Estimated by a model fitted to DFT

1. quartz-type GeO2, Lu on Ge's site next to Zn on Ge's site: ML-estimated HSE06 complex binding energy, Lu_Ge(-1) + Zn_Ge(-2) → Lu_Ge–Zn_Ge(-3) -1.32 eV
2. crystalline InGaZnO4, with Ga and Zn ordered in rows, single Zr atom replacing In in the first coordination shell of Mg substituting for Ga: estimated HSE06 defect-pair binding energy for Mg_Ga(0) + Zr_In(+1) → Mg_Ga–Zr_In(+1) 0.13 eV
3. diamond-cubic Ge (space group Fd-3m), Au_Ge-Zn_Ge complex: ML-estimated HSE06 binding energy (positive if they attract) (between neutral defects) 0.98 eV
4. rock-salt MgO, complex of Ca replacing a Mg atom and Na on the Mg site: estimated HSE06 binding energy with pair and constituents neutral 0.24 eV
5. baddeleyite-type HfO2, F interstitial immediately neighbouring Nb on the Hf sublattice: ML-predicted HSE06 binding energy of the neutral pair 2.83 eV
6. hexagonal La2O3, Be on La's site next to F on O's site: ML-predicted HSE06 binding energy of the complex formed via Be_La(-1) + F_O(-1) → Be_La–F_O(-2) 0.76 eV
7. wurtzite GaN (space group P63mc), substitutional potassium on the gallium sublattice beside beryllium replacing a gallium atom: surrogate HSE06 binding energy with pair and constituents neutral 1.58 eV
8. 4H-SiC, Re-on-Si substitution with a single F interstitial as its nearest neighbour: ML-estimated HSE06 complex binding energy, Re_Si(+1) + F_i(+1) → Re_Si–F_i(+2) 1 eV
9. hexagonal BN, Be on B's site next to Ti on B's site: surrogate HSE06 binding energy (positive if they attract) (Be_B(0) + Ti_B(+1) → Be_B–Ti_B(+1)) 0.73 eV
10. w-AlN, Ba_Al-C_i complex: estimated HSE06 neutral complex dissociation energy 2.38 eV
11. rutile SnO2, calcium replacing a tin atom paired with tungsten substituting for tin: ML-estimated HSE06 binding energy, neutral complex from neutral partners 5.17 eV
12. β-Si3N4, complex of Nb replacing a Si atom and Sc in place of one Si atom: surrogate HSE06 E_B (neutral) 3.46 eV
13. monoclinic ZrO2, interstitial Co atom directly beside the Cl_O substitutional defect: ML-predicted HSE06 fixed-charge binding energy for Cl_O(+1) + Co_i(+2) → Cl_O–Co_i(+3) -0.27 eV
14. C (space group Fd-3m), complex of a Si atom occupying a C site and Sn in place of one C atom: surrogate HSE06 binding energy (attraction positive) for Si_C(0) + Sn_C(0) + h⁺ → Si_C–Sn_C(+1) -2 eV
15. wurtzite ZnO (space group P63mc), In on the Zn sublattice in the first coordination shell of a single Li interstitial: ML-estimated HSE06 binding energy evaluated at the valence band's top -0.49 eV
16. alpha-BeO, Be vacancy paired with C substituting for O at nearest-neighbour distance: ML-predicted HSE06 binding energy of the complex formed via C_O(+2) + v_Be(-2) → C_O–v_Be(0) 4.76 eV
17. α-quartz SiO2, complex of one H atom in an interstitial position and P substituting for Si at nearest-neighbour separation: ML-HSE06 E_B (neutral) 4.17 eV
18. bixbyite In2O3 (space group Ia-3), Y at an In site beside P at an O site: estimated HSE06 reaction energy gain for P_O(+1) + Y_In(0) → P_O–Y_In(+1) -0.05 eV
19. β-Ga2O3, extra, interstitial O atom beside substitutional C on the Ga sublattice: estimated HSE06 association energy for C_Ga(+2) + O_i(+1) → C_Ga–O_i(+3) 0.99 eV
20. theta-Al2O3 (space group C2/m), single N atom replacing O as a nearest neighbour of Ta occupying one Al site: surrogate HSE06 equilibrium binding energy at mid-gap 2.09 eV
21. zinc-blende SiGe, one Bi atom in place of a host Si atom directly beside C at a site normally held by Ge, an ordered alloy: ML-estimated HSE06 association energy for Bi_Si(+1) + C_Ge(0) → Bi_Si–C_Ge(+1) 0.31 eV
22. zinc-blende InP, Be-on-In substitution immediately neighbouring Ga substituting for In: ML-HSE06 binding energy of the -1 complex -0.06 eV
23. ZB GaAs, one N atom in place of a host As atom with substitutional Ge on the Ga site as its nearest neighbour: ML-HSE06 energy released by the reaction Ge_Ga(+1) + N_As(0) + e⁻ → Ge_Ga–N_As(0) 0.06 eV
24. antiferrodistortive SrTiO3, Li in place of one Ti atom paired with O replacing a Sr atom: estimated HSE06 binding energy (positive if they attract) (between neutral defects) 2.49 eV
25. fluorite CaF2, one O atom in place of a host F atom adjacent to the Li-on-Ca substitution: estimated HSE06 binding energy (Fermi level at the conduction band's bottom) -0.33 eV
26. sinoite (Si2N2O), substitutional Al on the Si site next to interstitial Cl: ML-predicted HSE06 binding energy of the 0 complex 1.46 eV
27. ZnTe (space group F-43m), N interstitial paired with one Na atom in place of a host Zn atom at nearest-neighbour distance: surrogate HSE06 binding energy (positive if they attract) (Na_Zn(-1) + N_i(0) → Na_Zn–N_i(-1)) 0.32 eV
28. rhombohedral LaAlO3, one Hf atom in place of a host Al atom directly beside Cl on the O sublattice: estimated HSE06 defect-pair binding energy for Cl_O(+1) + Hf_Al(+1) → Cl_O–Hf_Al(+2) -0.15 eV
29. litharge-type SnO, K_Sn substitution paired with P at an O site: ML-predicted HSE06 defect-pair binding energy for K_Sn(-1) + P_O(-1) → K_Sn–P_O(-2) -0.47 eV
30. bulk 2H-WSe2, substitutional Re on the W sublattice beside Na replacing a W atom: ML-estimated HSE06 charge-neutral pair binding energy 1.61 eV
31. CuAu-type InGaAs2, Ba_In-H_i complex, an ordered alloy: surrogate HSE06 charge-neutral pair binding energy 1.28 eV
32. 2H-MoS2 (space group P63/mmc), complex of F at a S site and an extra, interstitial Ni atom: surrogate HSE06 binding energy for all-neutral constituents 0.49 eV